rhombohedral Ca2GaSbO6 (space group R3) by ML-r2SCAN+U and HSE06 -> static dielectric constant ε0 13.8
monoclinic Ca2(OH)3Cl (space group C2/m) by ML-DFT-r2SCAN -> predicted band gap 5.35 eV
La4Y2O9 (space group P21/c), La vacancy by ML-r2SCAN with HSE06 band edges (remark: further charges may be stable) -> (0/1+) donor level above the valence band 1.18 eV
cubic Sr6ZrO8 (space group Fm-3m), Sr diffusion via vacancies, ion charge: 2, path: the easiest by ML-r2SCAN on a learned potential's paths -> migration barrier 1.07 eV
SrCNi4Sb2 (space group P-31m) by ML-DFT-r2SCAN -> B0 97 GPa
monoclinic Ti4TaN7 (space group C2) by ML-HSEsol -> formation energy from the elements -1.48 eV/atom
tetragonal SrO2 (space group I4/mmm) by ML-r2SCAN0 -> static dielectric constant ε0 10.6
single-layer MoS2/TiC(100) by ML-r2SCAN+rVV10 with HSE06 band edges (remark: this method failed a lab check) -> Schottky barrier Φn 0.49 eV
orthorhombic BaLuCuTe3 (space group Cmcm) by ML-r2SCAN and r2SCAN+rVV10 -> static dielectric constant ε0 15.6
junction between CaZr0.75Ti0.25O3 and BiAl0.25Sc0.75O3, coherently strained to (001)-oriented LaAl0.75In0.25O3 by an ML model of a dielectric-dependent hybrid+SOC (remark: this method failed a lab check) -> valence-band edge of CaZr0.75Ti0.25O3 above that of BiAl0.25Sc0.75O3 -1.31 eV
monoclinic Cs2SiPbF10 (space group P21) by ML-DFT-r2SCAN -> clamped-ion permittivity ε∞ computed with the r2SCAN functional 2.15
Be0.8Si0.2O1.2/InGaAs2 gate stack by ML-r2SCAN with hybrid band edges (remark: a learned potential made the glass; this method failed a lab check) -> conduction-band edge of Be0.8Si0.2O1.2 above that of InGaAs2 4.19 eV
triclinic Rb4Zn2Pb3O8 (space group P1), (100)-oriented surface by ML-DFT-r2SCAN -> E_surf 0.39 J m⁻²
P21/m ZrSe3(001) on P42/mnm CoF2(100) by ML-r2SCAN+rVV10 with HSE06 band edges -> valence-band edge of ZrSe3 above that of CoF2 2.20 eV
amorphous SiO2/HfO2 with an oxide layer of 75% Mo and 25% Al by ML-DFT-r2SCAN (remark: a learned potential made the glass; this method failed a lab check; the HfO2 is largely crystalline) -> gate threshold voltage shift -0.076 V
Sb0.56Ge0.18Se0.13Te0.13 glass by ML-r2SCAN+rVV10 (remark: a learned potential made the glass) -> formation energy relative to the pure elements 0.06 eV/atom
Tl2Cd3As10 (space group R3m), (11-20) surface by ML-r2SCAN+rVV10 -> ionization energy 4.70 eV
hexagonal Rb2Sr2B3C3O12 (space group P-6) by ML-DFT-r2SCAN -> predicted band gap 2.23 eV
triclinic Rb2PbW3O12 (space group P-1), Al replacing Rb (Al_Rb) by ML-r2SCAN with HSE06 band edges (remark: further charges may be stable) -> acceptor ionization energy (1-/0) 3.17 eV
triclinic MnZn2GaTe4 (space group P1), Zn on the Ga site (Zn_Ga), under the most favorable growth conditions for the defect by ML-r2SCAN with HSE06 band edges (remark: further charges may be stable) -> midgap formation energy -0.12 eV
orthorhombic MgBe3Fe2Sb2O12 (space group Pmc21) by ML-r2SCAN+U -> CBM effective mass 18.6 m0
Sr2NBr(10-14)/YPd3(111) interface, fit 3 by ML-r2SCAN+rVV10 (remark: this method failed a lab check) -> work per unit area to separate the interface into two free surfaces 1.39 J m⁻²
amorphous La61Hf23Zr12Si4 oxynitride with 14% N by ML-r2SCAN with HSE06's shift (remark: a learned potential made the glass; this method failed a lab check) -> predicted Tauc gap 3.83 eV
Si0.49Sc0.33Al0.13Ta0.05O1.79 glass by ML-DFT-r2SCAN (remark: a learned potential made the glass) -> predicted band gap Eg including band-tail states 4.22 eV
monoclinic Y3Co2Si2Ni2Pt2 (space group Cm) by ML-DFT-r2SCAN -> predicted band gap 0.00 eV
junction between AgTaO3 and Ba0.5Pb0.5Hf0.75Ti0.25O3, coherently strained to (001)-oriented Sr0.5Pb0.5Sn0.5Ti0.5O3 by an ML model of a dielectric-dependent hybrid+SOC (remark: this method failed a lab check) -> valence-band edge of AgTaO3 above that of Ba0.5Pb0.5Hf0.75Ti0.25O3 -0.08 eV
Al0.69Bi0.31O1.5 glass by ML-r2SCAN+rVV10 (remark: a learned potential made the glass) -> formation energy relative to the pure elements -2.63 eV/atom
Si0.7Nb0.3O2.15/GaAs gate stack by ML-r2SCAN with hybrid band edges (remark: a learned potential made the glass; this method failed a lab check) -> conduction-band edge of Si0.7Nb0.3O2.15 above that of GaAs 1.64 eV
Ti4PdS3 (space group Cmmm) by ML-DFT-r2SCAN -> B0 132 GPa
trigonal NaCsMoCl6 (space group P-31c) by ML-r2SCAN+U -> valence-band hole effective mass 10.2 m0
Pr0.7Sr0.3O0.98N0.25/GaN gate stack by ML-r2SCAN with hybrid band edges (remark: a learned potential made the glass; this method failed a lab check; 4f levels left out) -> conduction-band edge of Pr0.7Sr0.3O0.98N0.25 above that of GaN 0.54 eV
monoclinic Si22BAsO48 (space group C2), (100)-oriented surface by ML-DFT-r2SCAN -> E_surf 1.58 J m⁻²